compound; symmetry; method; electron effective mass [m_e]
C12H24SrN6I8; #2; ML-r2SCAN+rVV10; 4.6
GdCoTeO6; #2; ML-r2SCAN+U; 9.1
RbZnPCl6; #31; ML-r2SCAN+rVV10; 2.53
CaAg2GeO4; I-42d; ML-r²SCAN; 0.37
Sc6CrMg2Se14; P1; ML-r²SCAN; 2.19
C4H6N4O3S2; #2; ML-r2SCAN+rVV10; 5.2
Cs3PbCl7; P4/mbm; ML-r2SCAN+rVV10; 0.94
RaMoF5; C2/c; ML-r2SCAN+U; 0.78
C11H12N4; P-1; ML-r2SCAN+rVV10; 5.4
DyPaO4; #141; ML-r2SCAN, without spin-orbit coupling, over all directions; 3.2
LiMg2Cu3S4; Cm; ML-r²SCAN; 0.266
C4H10N14O3; #2; ML-r2SCAN+rVV10; 12.8
Cs2GaBSe4; #5; ML-r2SCAN+rVV10; 0.94
CaMgSnS4; #148; ML-r2SCAN+rVV10; 0.66
NaZnAs; P21; ML-r²SCAN; 0.112
La2CuS4; #14; ML-r²SCAN; 2.38